# Values estimated by a neural network (not calculations)

With ML-r2SCAN, we obtain for tetragonal Mg2P5Au (I4/mmm) a predicted bandgap of 0.00 eV.